Tb2Pt9Ge3 [C2/c] | ML-r2SCAN | ωp: 2.56 eV
HfFeIrSn [No. 216] | ML-r2SCAN | ωp: 2.89 eV
CaCuSnS2 [No. 11] | ML-r2SCAN | ωp: 2.63 eV
Y3Ga3SnIr [P-62m] | ML-r2SCAN | ωp: 3.15 eV
VCu7 [No. 123] | ML-r2SCAN | r2SCAN plasma frequency: 3.81 eV
Cu7Zn2Al [No. 65] | ML-r2SCAN | ωp: 7.92 eV
Rb2CaLaSnHgPt2 [Amm2] | ML-r2SCAN | ωp: 2.46 eV
Zr5In3SbPd [P4/mmm] | ML-r2SCAN | ωp: 4.02 eV
CaNdNi6 [No. 111] | ML-r2SCAN | ωp: 2.91 eV
Pd2Au2Zn3 [No. 12] | ML-r2SCAN | ωp: 6.97 eV
SrSc4GaSi2 [P-6m2] | ML-r2SCAN | ωp: 2.30 eV
Y3Ga3PPd8Rh2 [No. 123] | ML-r2SCAN | ωp: 3.27 eV